crystal, space group, system, method, remark, result
Na2SnGeBr6, R3m, -, ML-r²SCAN+rVV10, -, estimated band gap 2.2 eV
ZnTiO3, P21/c, -, ML-DD-r²SCANH, -, estimated band gap 5.1 eV
"non-crystalline Si50N7H43 (at.%, 1.968 g/cm3)", -, -, ML-r²SCAN+rVV10, a learned potential made the glass, Young's modulus E 63 GPa
ordered Ba0.5Sr0.5, Imma, -, ML-r²SCAN, -, estimated band gap 0.0 eV
cubic NdHg(110)/orthorhombic Ca3VN3(001) interface, -, -, ML-r²SCAN+rVV10 with HSE06 band edges, this method failed a lab check; 4f levels left out, Schottky barrier to the conduction band 0.5 eV
"cubic Ge(100)/tetragonal SnO2(100) junction, fit 2", -, -, ML-r²SCAN+rVV10 with HSE06 band edges, -, valence band offset ΔE_v (positive if lower in SnO2) 3.4 eV
CaSbO2Br, P21/m, "(001) surface, from the bulk band edges", ML-r²SCAN, -, ionization potential 6.4 eV
NaSbO3/NaTa0.5Sb0.5O3 heterostructure on a (001) AgNbO3 substrate, -, -, an ML model of a dielectric-dependent hybrid + SOC, this method failed a lab check, valence band offset ΔE_v (positive if lower in NaTa0.5Sb0.5O3) -0.1 eV